Machine-learning estimates, not calculations

orthorhombic NbB (010) grown on pyrite-type PdSb$_2$ (110) by ML-predicted r2SCAN+rVV10 => ideal work of separation 3.52 J m⁻²
cubic GaN (110) grown on orthorhombic In$_4$Te$_3$ (010) by ML-predicted r2SCAN+rVV10 => ideal work of separation 0.64 J m⁻²
PbFCl-type LaSF (001) grown on hexagonal PbI$_2$ (0001) by ML-predicted r2SCAN+rVV10 => ideal work of separation 0.24 J m⁻²
kesterite Cu$_2$ZnSnS$_4$ (100) grown on monoclinic ZrS$_3$ (001) by ML-predicted r2SCAN+rVV10 => ideal work of separation 0.17 J m⁻²